{"compound": "SnNb₁₁", "space_group": "Immm, no. 71", "method": "ML-r2SCAN", "free-carrier plasma frequency [eV]": 4.19}
{"compound": "interface of PbTiO₃ with La₀.₅Y₀.₅Al₀.₅Lu₀.₅O₃, coherently strained to (001)-oriented Ba₀.₅Pb₀.₅Hf₀.₇₅Ge₀.₂₅O₃", "method": "an ML model of a dielectric-dependent hybrid with spin–orbit coupling", "remark": "this method failed a lab check", "valence band offset Ev(PbTiO₃) − Ev(La₀.₅Y₀.₅Al₀.₅Lu₀.₅O₃) [eV]": 0.89}
{"compound": "Sc₂Ni₂O₅", "space_group": "Pbam, no. 55", "method": "ML-r2SCAN", "remark": "without LO-TO splitting", "highest optical phonon frequency at Γ [1/cm]": 665}
{"compound": "amorphous 58.6SiO₂-36.6MgO-4.7Nb₂O₅ (mol%)", "method": "ML-r2SCAN", "remark": "a learned potential made the glass", "static dielectric constant ε0": 6.99}
{"compound": "KRaYB₂O₆", "space_group": "R3m, no. 160", "method": "ML-r2SCAN", "estimated bandgap energy [eV]": 4.33}
{"compound": "Rb3Rh3Sn4O14", "space_group": "P1", "method": "ML-HSE06", "estimated bandgap energy [eV]": 3.20}
{"compound": "BaHgTlLiSe₄", "space_group": "I4̄, no. 82", "method": "ML-r2SCAN", "K0 [GPa]": 34.3}
{"compound": "Mn", "space_group": "I-43m", "system": "dilute W solute", "method": "ML-r2SCAN", "E_sol relative to the pure solute element [eV]": 0.30}
{"compound": "SnAl₃ScMgNa₆O₁₂", "space_group": "C2, no. 5", "method": "ML-r2SCAN", "ΔEf [eV per atom]": -2.61}
{"compound": "Rb₆Ni₅O₁₁", "space_group": "P1, no. 1", "method": "ML-r²SCAN+U", "estimated bandgap energy [eV]": 1.02}
{"compound": "amorphous Ge54Sb12Se34", "method": "ML-r²SCAN+rVV10", "remark": "a learned potential made the glass", "gravimetric density [g/cm3]": 5.08}
{"compound": "Mn₂O₄H", "space_group": "Pmc2₁, no. 26", "method": "ML-r²SCAN+U", "remark": "without LO-TO splitting", "highest optical phonon frequency at Γ [1/cm]": 2937}
{"compound": "Cs6Li2In3AgBr18", "space_group": "C2/c", "method": "ML-HSE06", "estimated bandgap energy [eV]": 3.03}
{"compound": "Al₅Au₂Y", "space_group": "Immm, no. 71", "system": "neutral Al vacancy, Al-rich chemical potentials", "method": "ML-r2SCAN", "energy of formation [eV]": 0.62}
{"compound": "LiGeNbO₅(102) slab", "space_group": "P2, no. 3", "method": "ML-r2SCAN", "surface energy [J m-2]": 1.02}
{"compound": "Ga₂CuDy₂O₇", "space_group": "Pnnm, no. 58", "method": "ML-HSE06", "remark": "4f levels left out", "estimated bandgap energy [eV]": 3.39}